Estimates, from a fitted model

Actually the ML-estimated bandgap of La3AsS5I0.4Br1.6 [No. 9] is 3.11 electronvolts.
The ML-estimated E_g of TmLiS2 is roughly 3.8 eV.